# Values estimated by a neural network for possibly hypothetical materials

Li(110) on ThO2(110) (fluorite structure) by ML-r²SCAN+rVV10 with HSE06 band edges → E<sub>c</sub> − E<sub>F</sub> at the interface 1.58 eV
Al-terminated LiAlO<sub>2</sub> (101) with a Pd (001) overlayer by ML-r²SCAN+rVV10 with HSE06 band edges → E<sub>c</sub> − E<sub>F</sub> at the interface 3.73 eV